{"compound": "SrLaTa3Ga2Si3", "space_group": "P1", "method": "ML-r2SCAN meta-GGA", "phonon contribution to the Helmholtz free energy (T = 298 K) [meV atom⁻¹]": -14}
{"compound": "MnYSbO", "space_group": "P4/nmm, tetragonal", "method": "ML-r2SCAN meta-GGA", "phonon contribution to the Helmholtz free energy (T = 298 K) [meV atom⁻¹]": -12}
{"compound": "Sn₇KAsS₉", "space_group": "Cc, monoclinic", "method": "ML-r2SCAN+rVV10", "phonon contribution to the Helmholtz free energy (T = 298 K) [meV atom⁻¹]": -34}
{"compound": "SmNaO₂", "space_group": "R3̄m, rhombohedral", "method": "ML-r2SCAN+rVV10", "phonon contribution to the Helmholtz free energy (T = 298 K) [meV atom⁻¹]": 14}
{"compound": "Au₂Cr₃Y₂K₃F₂₁", "space_group": "R3, rhombohedral", "method": "ML-r2SCAN meta-GGA", "phonon contribution to the Helmholtz free energy (T = 298 K) [meV atom⁻¹]": 4}
{"compound": "Sn₂TeS₃", "space_group": "P3̄c1, trigonal", "method": "ML-r2SCAN meta-GGA", "phonon contribution to the Helmholtz free energy (T = 298 K) [meV atom⁻¹]": -24}
{"compound": "CdNiSrF₆", "space_group": "P3̄1c, trigonal", "method": "ML-r2SCAN+U", "phonon contribution to the Helmholtz free energy (T = 298 K) [meV atom⁻¹]": 1}
{"compound": "HgNa₂O₂", "space_group": "I4/mmm, tetragonal", "method": "ML-r2SCAN meta-GGA", "phonon contribution to the Helmholtz free energy (T = 298 K) [meV atom⁻¹]": 1}